At the ML-r2SCAN meta-GGA level, InCo6Sc intermetallic (space group #123) shows a bulk modulus K of 143 GPa.
According to ML-r2SCAN meta-GGA, Ba14Sr21Ga14Sb2Pd5 (space group Cmcm) has a bulk modulus K of 23.5 GPa.
At the ML-r2SCAN+rVV10 level, Hg3As4O12I2 (space group #2) shows a bulk modulus K of 41.7 GPa.
According to ML-r2SCAN meta-GGA, MgPd4Ag3 (space group I4/mmm) has a bulk modulus K of 132 GPa.